A fitted model's guesses for materials that may not exist (not calculations).

When a film of Pb (111) on Ga-ended Ti2GaC (0001) is calculated with ML-r²SCAN+rVV10 (remark: this method failed a lab check), the work of separation is 1.28 J/m².

When Rh(001) on N-ended TaN(10−12) (tungsten carbide structure) is calculated with ML-r²SCAN+rVV10 (remark: this method failed a lab check), the work of separation is 3.14 J/m².

When a film of Na (110) on YAlO3 (001) is calculated with ML-r²SCAN+rVV10 (remark: this method failed a lab check), the work of separation is 0.75 J/m².

When a film of Fe (110) on ZrC (110) is calculated with ML-r²SCAN+rVV10 (remark: this method failed a lab check), the work of separation is 4.39 J/m².

When a film of In (101) on YAlO3 (001) is calculated with ML-r²SCAN+rVV10 (remark: this method failed a lab check), the work of separation is 0.73 J/m².

We ran ML-r²SCAN+rVV10 on a film of Au (001) on LaPO4 (010) (remark: this method failed a lab check) and found that its work of separation is 0.53 J/m².

We ran ML-r²SCAN+rVV10 on a film of Sb (0001) on Ta2O5 (110) (remark: this method failed a lab check) and found that its work of separation is 0.41 J/m².

We ran ML-r²SCAN+rVV10 on a film of Au (111) on VB (111) (remark: this method failed a lab check) and found that its work of separation is 2.87 J/m².

When a film of Pd (001) on Sn-ended Ti2SnC (0001) is calculated with ML-r²SCAN+rVV10 (remark: this method failed a lab check), the work of separation is 3.75 J/m².

When Pt3Sn(111) on B-ended Mo2B(001) (CuAl2 structure) is calculated with ML-r²SCAN+rVV10 (remark: this method failed a lab check), the work of separation is 3.49 J/m².

We ran ML-r²SCAN+rVV10 on a film of Pb (001) on LiAlO2 (100) (remark: this method failed a lab check) and found that its work of separation is 0.29 J/m².

When CuPd(110) on Pd2Si(0001) (Fe2P structure) is calculated with ML-r²SCAN+rVV10 (remark: this method failed a lab check), the work of separation is 3.19 J/m².

We ran ML-r²SCAN+rVV10 on a film of Sb (0001) on Ni2Si (210) (remark: this method failed a lab check) and found that its work of separation is 1.30 J/m².

We ran ML-r²SCAN+rVV10 on a film of Pb (001) on N-ended Ti3AlN (001) (remark: this method failed a lab check) and found that its work of separation is 1.21 J/m².

When Li(110) on AlF3(01−12) (rhombohedral trifluoride structure) is calculated with ML-r²SCAN+rVV10 (remark: this method failed a lab check), the work of separation is 1.02 J/m².

We ran ML-r²SCAN+rVV10 on a film of Cr (110) on Si-ended W5Si3 (110) (remark: this method failed a lab check) and found that its work of separation is 3.98 J/m².

When a film of CuZn (110) on CdF2 (111) is calculated with ML-r²SCAN+rVV10 (remark: this method failed a lab check), the work of separation is 0.70 J/m².

We ran ML-r²SCAN+rVV10 on a film of Pd (111) on Nb2C (01−11) (remark: this method failed a lab check) and found that its work of separation is 4.27 J/m².

When a film of CuPd (110) on BaF2 (110) is calculated with ML-r²SCAN+rVV10 (remark: this method failed a lab check), the work of separation is 0.50 J/m².

When a film of TiN (001) on WSi2 (101) is calculated with ML-r²SCAN+rVV10 (remark: this method failed a lab check), the work of separation is 1.81 J/m².

When a film of Pt3Sn (111) on YAlO3 (100) is calculated with ML-r²SCAN+rVV10 (remark: this method failed a lab check), the work of separation is 1.26 J/m².

We ran ML-r²SCAN+rVV10 on a film of Os (0001) on SnO2 (100) (remark: this method failed a lab check) and found that its work of separation is 2.21 J/m².

When Au(001) on VC(110) (rock salt structure) is calculated with ML-r²SCAN+rVV10 (remark: this method failed a lab check), the work of separation is 2.74 J/m².

When a film of Pd (111) on Pd2Si (11−21) is calculated with ML-r²SCAN+rVV10 (remark: this method failed a lab check), the work of separation is 3.64 J/m².